ML estimates for possibly hypothetical materials (not simulated directly)

## bilayer Mn2PS2
ML-r2SCAN+rVV10 results
remark: this method failed a lab check
work of separation: 0.386 J/m²

## MgI2 (0001) (P-3m1) on top of Sr2Ge (001) (Pnma)
ML-r2SCAN+rVV10 results
remark: this method failed a lab check
work of separation: 0.27 J/m²

## non-crystalline Ag0.14Si0.08As0.16Se0.62
ML-r2SCAN+rVV10 results
remark: a learned potential made the glass
formation energy: -0.10 eV/atom

## LaGa0.75Sc0.25O3–BiAl0.25Sc0.75O3 heterointerface (substrate: BaSn0.5Ti0.5O3(001))
an ML model of a dielectric-dependent hybrid + SOC results
remark: this method failed a lab check
hole barrier from the first layer into the second: -0.83 eV

## CsAu2F8 [P312]
ML-r2SCAN results
formation energy: -1.48 eV/atom

## Cu2GaBS4 [I-4], Rh-for-Cu substitution
ML-HSE06 results
remark: further charges may be stable
transition level above valence band (+1/0): 0.65 eV

## Fe3Zn gate electrode on a-SiO2
ML-r2SCAN results
remark: a learned potential made the glass; this method failed a lab check
effective work function: 4.03 eV

## (10-14) TlFe(NdO3)2 surface [R-3]
an ML model of the study of adsorption in HSE06+D4 (starting from r2SCAN's structures) results
adsorption energy of F by HSE06+D4: 0.25 eV

## Ca4FeSn6Pd2Pt9 [Cmme]
ML-r2SCAN results
shear modulus: 33.4 GPa

## AgCd2GaS4 [I-42m]
ML-r2SCAN+rVV10 results
mean lattice thermal conductivity with one isotope of each element at 300 K by the Boltzmann equation in r2SCAN: 2.00 W/(m K)

## Ti2Pd3Au2 [C2/m]
ML-r2SCAN results
predicted band gap: 0.00 eV

## CsAg2NbSe4 [Ama2]
ML-r2SCAN+rVV10 results
mean electron effective mass: 2.46 m_e

## Hg0.375Cd0.625S–In0.3125Ga0.6875As0.9375P0.0625 heterointerface (substrate: Hg0.375Cd0.625S(001))
ML-HSE06 + SOC results
remark: this method failed a lab check
electron barrier from the first layer into the second: 0.36 eV

## non-crystalline Ge0.29Si0.15Te0.25Se0.31
ML-r2SCAN results
remark: a learned potential made the glass
static dielectric constant: 14.8

## Ba0.5Sr0.5HfO3–Y0.5Bi0.5ScO3 heterointerface (substrate: BaZrO3(001))
an ML model of a dielectric-dependent hybrid + SOC results
remark: this method failed a lab check
hole barrier from the first layer into the second: -1.05 eV

## PbSnO3/AgTaO3 on SrTiO3(001)
an ML model of a dielectric-dependent hybrid + SOC results
remark: this method failed a lab check
electron barrier from the first layer into the second: 0.10 eV

## HfSi2/AlGaN2 (0001) Schottky junction
ML-r2SCAN with HSE06 band edges results
remark: this method failed a lab check
electron barrier: 0.94 eV

## non-crystalline AlSiPOxNy (Al:Si:P = 47:41:12, O:N = 36:64)
ML-r2SCAN+rVV10 results
remark: a learned potential made the glass
density: 3.03 g/cm³

## amorphous La0.7Zn0.3O1.16N0.13 on monolayer MoS2
ML-r2SCAN with hybrid band edges results
remark: a learned potential made the glass; this method failed a lab check
electron barrier: 2.87 eV

## Fm-3m Au(111) on P-3m1 Hf2N2S(0001)
ML-r2SCAN+rVV10 with HSE06 band edges results
remark: this method failed a lab check
electron barrier: 0.25 eV

## Y5AsP3 [Cm]
ML-r2SCAN results
formation energy: -1.63 eV/atom

## β-Al1.25In0.25Ga0.5O3/β-Al1.25Ga0.75O3 on β-Al1.5In0.5O3(010)
an ML model of a dielectric-dependent hybrid + SOC results
remark: this method failed a lab check
electron barrier from the first layer into the second: 0.57 eV

## Na2Hg2US6 [C2/m]
ML-r2SCAN results
hole mass: 1.66 m_e

## tristrontium tungstate [P21/c], O vacancy hopping, ion charge: -2, path: the easiest
ML-r2SCAN on a learned potential's paths results
migration barrier: 0.81 eV